{"formula": "ZnGeO3", "sg": "R-3, #148", "case": "Li_Zn", "xc": "ML-DD-RSH-CAM", "remark": "further charges may be stable", "acceptor ionization energy (0/−1) [eV]": 1.8}
{"formula": "Sr5Ti4As6O9F38", "sg": "P31, #144", "case": "P_O", "xc": "ML-r2SCAN with HSE06 band edges", "remark": "further charges may be stable", "acceptor ionization energy (0/−1) [eV]": 4.3}